Calculated results with some random noise added

When N in place of one Ge atom next to the Ge vacancy in germanium is calculated with approximate HSE06, the energy of the -2/-3 transition above the valence band top is 0.53 eV. We ran approximate HSE06 on the nearest-neighbour configuration of a single Sc atom replacing Zr and one Ge atom in place of a host Zr atom in monoclinic ZrO2 and found that its fixed-charge binding energy for Ge_Zr(0) + Sc_Zr(0) → Ge_Zr–Sc_Zr(0) is 0.5 eV. When mobile interstitial H, q = -1 in monoclinic HfO2 is calculated with approximate r2SCAN (remark: The r2SCAN search in the smaller supercell gave a path whose top lies 0.5 eV above this path's highest saddle in that same cell), the diffusion barrier (within the (1 0 0) plane) is 1.36 eV. When Au migration by the interstitial mechanism in CdTe in F-43m (zinc-blende, charge +1) is calculated with approximate r2SCAN, the activation energy for migration (in all three dimensions) is 0.84 eV.